Throughout this document, values are a machine-learned model's estimates of what the named functional would produce, not calculations or measurements. Some random noise has been added.

The short answer is that the surrogate HSE06 binding energy of the complex (positive = bound) for neutral defects for interstitial Al next to interstitial W in α-Al2O3 (R-3c) is -0.36 eV.
The binding energy for neutral pair from neutral constituents (energy cost of separating the pair) that surrogate HSE06 assigns to the (Zr(Si) + C(Si)) complex in zinc blende SiGe (chemically ordered alloy) is 0.26 eV.
What does surrogate r2SCAN give for the work of separation (relaxed separated slabs minus the joined interface, per unit area, with the impurity on its preferred side) of the Bi (0001)/NiSi (111) boundary decorated with phosphorus at 0.86 monolayer coverage (remark: not checked against measurements)? 0.4 J/m2.
Checked the surrogate HSE06 Eb (isolated defects minus complex) for neutral pair from neutral constituents for an Y–Hf defect pair (Y_Ge–Hf_i) in Ge and got about 2.4 eV.
The entry for the interface between Pd (111) and baddeleyite-structured HfO<sub>2</sub> (111) containing 3.1 chromium atoms per square nanometre (remark: this method failed a lab check: a work of adhesion's change between two substrates) records the surrogate r²SCAN+rVV10 relaxed work of separation (impurity left on the energetically preferred surface) as 1.3 J/m2.
With the surrogate r2SCAN functional, the relaxed separation work (lower of the values for leaving the impurity on the film or on the substrate) for Fe (110) deposited over aluminum at 1/2 monolayer coverage on NiGe (011) (remark: not checked against measurements) works out to 2.6 J/m2.
In the case of the Sr-B pair (Sr_Ge–B_i) in zinc-blende SiGe (long-range-ordered alloy), the E_b (neutral defects, positive if bound) from surrogate HSE06 is 3.4 eV.
The table lists the surrogate HSE06 binding energy of the complex for neutral defects (energy released on pairing) for Ca on Si's site next to O on N's site in beta-Si3N4 (P63/m) as 5.98 eV.
With the surrogate HSE06 functional, the interstitial detachment energy (cost of moving the added interstitial far from the cluster, all species neutral) for a vacancy with two Se on neighbouring lattice sites in diamond cubic Si with zinc at an interstitial site attached works out to 3.9 eV.
